However they are worded, all statements below give machine-learned estimates of the named method's results, not calculations or measurements. Some random noise has been added.

For reference, the ML-hybrid DFT (HSE06) total binding energy (energy released on assembling the neutral cluster from isolated neutral defects) for a vacancy decorated with three C and one Ga on adjacent substitutional sites in α-germanium is 1.09 eV.
Within ML-hybrid DFT (HSE06), the interstitial detachment energy (cost of moving the added interstitial far from the cluster, all species neutral) for an interstitial Fe atom held at a dopant-vacancy complex of composition C4V in diamond cubic Si (Fd-3m, cubic) comes to 1.5 eV.
Method: ML-hybrid DFT (HSE06); property: interstitial trapping energy; structure: diamond-cubic germanium (Fd-3m) containing the Ru interstitial attached to the vacancy-dopant cluster P4V (remark: all defects neutral); value: about 4.3 eV.
Based on ML-hybrid DFT (HSE06), the E_bind (positive means attraction) for neutral defects for the Ta_Ge–Naᵢ complex in Ge is estimated at 0.94 eV.
Note that the ML-hybrid DFT (HSE06) binding energy for neutral pair from neutral constituents (isolated defects minus complex) for H on Ge's site next to Te on Ge's site in diamond-cubic Ge (Fd-3m) is about 2.4 eV.
The predicted pairing energy (neutral pair from neutral constituents, isolated defects minus complex) for a W–Zr defect pair (W_i–Zr_i) in diamond cubic Si (Fd-3m, No. 227), using ML-hybrid DFT (HSE06), is 1.29 eV.
For a substitutional Sc impurity adjacent to a Cr interstitial in diamond cubic Si (Fd-3m, #227), the binding energy Eb (neutral pair from neutral constituents, positive if bound) expected from ML-hybrid DFT (HSE06) is 2.4 eV.
Note that the ML-hybrid DFT (HSE06) interstitial binding energy (relative to the existing neutral cluster and a distant neutral interstitial, positive if bound) for Mo at an interstitial site attached to a cluster of four Al substituted next to a vacancy in diamond cubic Si (Fd-3m) is 2.2 eV.
With the ML-hybrid DFT (HSE06) functional, the binding energy of the complex (neutral pair from neutral constituents, > 0 is attractive) for interstitial Pd adjacent to interstitial Ni (Pdᵢ–Niᵢ) in Si works out to 0.78 eV.
ML-hybrid DFT (HSE06) puts the complex binding energy for neutral pair from neutral constituents (isolated defects minus complex) for a defect pair of cobalt at an interstitial site and a substitutional niobium impurity (Co_i–Nb_Si) in diamond cubic silicon at 1.9 eV.
Result for a bismuth–carbon defect pair (Bi$_{\mathrm{Ge}}$–C$_{\mathrm{Ge}}$) in α-Ge, ML-hybrid DFT (HSE06) level, E$_b$ (neutral defects, energy released on pairing): 0.1 eV.
Using ML-hybrid DFT (HSE06), we find that the binding energy of the added interstitial for the complex formed when interstitial C joins the S4V cluster in diamond-cubic germanium (Fd3̄m) (remark: all defects neutral) is 1.0 eV.
For a system consisting of Br on Ge's site next to Mg on Ge's site in diamond-cubic Ge (Fd-3m), the ML-hybrid DFT (HSE06) complex binding energy for neutral defects (positive means attraction) is 2.5 eV.
The pair binding energy (isolated defects minus complex) for neutral defects that ML-hybrid DFT (HSE06) assigns to the cadmium-hafnium pair (Cd_{Si}–Hf_{Si}) in elemental silicon is about 0.6 eV.
The entry for the Cl-Br pair (ClGe–BrGe) in diamond-cubic germanium records the ML-hybrid DFT (HSE06) binding energy (positive if they attract) (between neutral defects) as about 2.49 eV.
